Estimated by a model fitted to DFT

TaN(10-11) [P-6m2]/cubic Co2MnSi(110) interface by estimated r2SCAN+rVV10 => ideal work of separation 4.2 J/m^2
tetragonal BAsO4(100)/orthorhombic CaBr2(010) interface by estimated r2SCAN+rVV10 => ideal work of separation 0.7 J/m^2